ML-r²SCAN gives the BiFeCo₂ (111) surface [Fm3̄m] a surface formation energy of 0.76 J m⁻².
ML-r²SCAN gives a solid solution of iridium in ruthenium at a temperature of 700 K a ΔG_seg (bulk → GB) of -0.16 eV.
ML-r²SCAN predicts that amorphous Si66P20Y14 (remark: a learned potential made the glass; the modulus is about 15% above a fully relaxed glass's) has a Young modulus of 86 GPa.
ML-r²SCAN predicts that the Li₂CuAl₂ (011̄2) surface [R3̄m] has a workfunction of 3.03 eV.
ML-r²SCAN gives LiZn₂IO₆ [Cmc2₁] a predicted band gap E_g of 2.00 eV.
ML-r²SCAN predicts that Ca8Zn2Zr3O16 [C2/m] has an electronic contribution to the dielectric constant from r2SCAN of 3.87.
ML-r²SCAN gives the Ta₂Ti₅Al₁₃ (110) surface [P4/mmm] a workfunction of 4.29 eV.
ML-r²SCAN gives crystalline Ta₃ScN₄ on top of amorphous HfO₂ (remark: a learned potential made the glass) a W_sep (unrelaxed) of 1.61 J m⁻².